Surrogate-model predictions

At the surrogate HSE06 hybrid DFT level, a defect pair of a Sb atom occupying an Al lattice site and a Na atom occupying an Al lattice site in aluminium nitride (AlN) (remark: shallow levels aren't counted) shows a (0/-2) thermodynamic transition level above the valence band edge of 4.5 eV.
According to ML-HSE06 hybrid DFT, a defect pair of a Re atom occupying a Hf lattice site and a C atom occupying an O lattice site in monoclinic hafnium(IV) oxide (remark: shallow levels aren't counted) has a (+6/+5) thermodynamic transition level above the valence band edge of 1.67 eV.
At the ML-estimated HSE06 hybrid DFT level, a defect pair of a Mo atom occupying a Ga lattice site and an I atom occupying a N lattice site in gallium mononitride (GaN) (remark: shallow levels aren't counted) shows a (+3/+2) thermodynamic transition level above the valence band edge of 1.25 eV.
At the surrogate HSE06 hybrid DFT level, Ti on Zr's site next to Zn on Zr's site in monoclinic ZrO2 (P21/c) (remark: shallow levels aren't counted) shows a (-2/-3) thermodynamic transition level above the valence band edge of 4.2 eV.